| formula | space group | functional | result |
|---|---|---|---|
| AgBiH4WSe4N10 | P3221 | ML-HSE06 | electronic permittivity 5.61 |
| Gd2Mo2O7 | Pm | ML-PBEsol+U | electronic permittivity 7.04 |
| Cs2LiCr(CN)6 (dicesium lithium hexacyanochromate(III)) | I-4m2 | ML-r²SCAN | electronic permittivity by r2SCAN 2.56 |
| KBaBiTeO6 | R-3c | ML-HSE06 | electronic permittivity 4.44 |
| RbHfAsS | R3m | ML-r²SCAN | electronic permittivity by r2SCAN 8.1 |
| LiLa2AgP4S12 | P21/c | ML-HSE06 | electronic permittivity 5.26 |
| CuCd(OH)3Cl | P21/m | ML-r²SCAN+rVV10 and HSE06 | electronic permittivity 3.15 |
| Cu2Ta2O7 | Fdd2 | ML-HSE06 | electronic permittivity 4.84 |
| K6NaCu7Te7 | P63/m | ML-r²SCAN | electronic permittivity by r2SCAN 6.26 |
| AgMn(IO3)4 | P-1 | ML-HSE06 | electronic permittivity 4.00 |
| Sm2O2Se | P-3m1 | ML-r²SCAN | electronic permittivity 5.23 |
| CoOF3 | C2/m | ML-r²SCAN+U and HSE06 | electronic permittivity 2.66 |
| Zn5Mo2W3O15 | Pnma | ML-HSE06 | electronic permittivity 5.44 |
| BeSiO3 | Pmma | ML-PBEsol+U | electronic permittivity 2.63 |
| La3BiO4Cl4 | C2/m | ML-r²SCAN | electronic permittivity 4.20 |
| Li6Ga5N7 | C2/m | ML-HSE06 | electronic permittivity 4.92 |
| MgHfN2 | R-3m | ML-r²SCANh | electronic permittivity 6.67 |
| Rb2GaBO4 | I-4 | ML-HSE06 | electronic permittivity 2.88 |
| Cs2Th2Se5 | Cmc21 | ML-r²SCAN | electronic permittivity by r2SCAN 5.30 |
| Zn26SnS27 | F-43m | ML-r²SCAN | electronic permittivity by r2SCAN 5.79 |
| HgZnTeSe | Cc | ML-HSE06 | electronic permittivity 8.6 |
| AlVO4 (aluminum vanadate) | Cc | ML-r²SCAN | electronic permittivity 2.71 |
| Sr4NiO5 | P4/nmm | ML-HSE06, on the structure from r²SCAN+U | electronic permittivity 3.66 |
| GdYSc2S6 | Cmmm | ML-HSE06 | electronic permittivity 6.47 |
| CsKAg6O4 | P1 | ML-HSE06 | electronic permittivity 4.32 |
| CaInAsS | Iba2 | ML-HSE06 | electronic permittivity 7.41 |
| (Ga2)BaF5 | Cmmm | ML-HSE06 | electronic permittivity 3.04 |
| AgGaTiGeO6 | Cm | ML-r²SCAN | electronic permittivity by r2SCAN 4.34 |
| In24SnSi23O72 | P312 | ML-r²SCAN | electronic permittivity 3.54 |
| Ba2BiCl | R-3m | ML-HSE06 | electronic permittivity 6.38 |
| CsLiGaF5 | C2/c | ML-HSE06 | electronic permittivity 2.04 |
| Ba4Sr2NbVCo4O17 | R-3m | ML-HSE06 | electronic permittivity 4.97 |